Neither calculated nor measured, every value below is a machine-learned model's estimate of what the named method would find. Some random noise has been added.

The sequential binding energy (energy with which the preformed neutral cluster holds one further neutral interstitial) obtained with estimated hybrid DFT (HSE06) for Ni at an interstitial site bound to a complex of one vacancy and three Se on adjoining lattice sites in germanium is 1.9 eV.
The estimated hybrid DFT (HSE06) binding energy (positive if they attract) (between neutral defects) for the As_Cd-N_i complex in cadmium telluride (CdTe) is 2.3 eV.
The table lists the estimated r²SCAN+rVV10 work of separation after relaxation for the Rh(001)/rutile-structured TiO2(110) interface after the addition of an amount of Si equivalent to 0.41 ML (remark: this method failed a lab check: a work of adhesion's change between two substrates) as 1.86 J m⁻².
Density functional theory with estimated hybrid DFT (HSE06) puts the association energy (isolated defects minus complex) for neutral pair from neutral constituents for the (Ru_i–B_i) defect complex in ceria (CeO2) at -0.1 eV.
The estimated DFT (r2SCAN) work of separation (relaxed, with the impurity staying on whichever surface gives the lower energy) for a layer of Ag(111) on a substrate of RuO2(101) with Cl at a dose of 8.2e14 cm^-2 sandwiched between them (remark: not checked against measurements) is 0.5 J m⁻².
Within the estimated DFT (r2SCAN) approximation, the segregation energy (dopant energy at the best interface site minus that inside the semiconductor) for one Mn atom in an interstitial position at the HfMo2 (relaxed from COD 1522747)/Si(001) interface (remark: an idealized interface) takes the value -2.47 eV.
Modelling a nearest-neighbor Y_Ge–Ni_i pair in zinc-blende SiGe (alloy with ordered site occupancy) with estimated hybrid DFT (HSE06), one finds that the binding energy of the complex (neutral defects, > 0 is attractive) is 2.31 eV.
Estimated DFT (r2SCAN) puts the relaxed film-substrate work of separation for the Ce(111)/ZrC(001) interface after the addition of 4.5e14 atoms/cm² of C (remark: not checked against measurements) at 2.4 J m⁻².
The estimated DFT (r2SCAN) value of the bulk-to-interface segregation energy for C substituting for Si in the interfacial region of ZrGe2 (C49)/SiGe(001) (remark: an idealized interface) is 0.21 eV.
